{"formula": "MgBe on amorphous ZrO2", "xc": "ML-DFT-r2SCAN", "remark": "a learned potential made the glass; this method failed a lab check", "EWF [eV]": 3.55}
{"formula": "HfO2–Ga3Cu interface, interfacial oxygen 4.5 nm⁻²", "xc": "ML-DFT-r2SCAN", "remark": "a learned potential made the glass; this method failed a lab check", "EWF [eV]": 4.40}
{"formula": "ZrO2–crystalline Mo3Ti interface", "xc": "ML-DFT-r2SCAN", "remark": "a learned potential made the glass; this method failed a lab check", "EWF [eV]": 3.83}
{"formula": "crystalline Mo3WN4 on amorphous HfSiO4", "xc": "ML-DFT-r2SCAN", "remark": "a learned potential made the glass; this method failed a lab check", "EWF [eV]": 4.51}
{"formula": "HfO2–Re3Be interface", "xc": "ML-DFT-r2SCAN", "remark": "a learned potential made the glass; this method failed a lab check", "EWF [eV]": 3.96}
{"formula": "PbNi on amorphous ZrO2", "xc": "ML-DFT-r2SCAN", "remark": "a learned potential made the glass; this method failed a lab check", "EWF [eV]": 4.21}
{"formula": "SiO2–RhPt interface", "xc": "ML-DFT-r2SCAN", "remark": "a learned potential made the glass; this method failed a lab check", "EWF [eV]": 4.92}
{"formula": "ZrO2–TiSb interface, interfacial oxygen 2 nm⁻²", "xc": "ML-DFT-r2SCAN", "remark": "a learned potential made the glass; this method failed a lab check", "EWF [eV]": 3.81}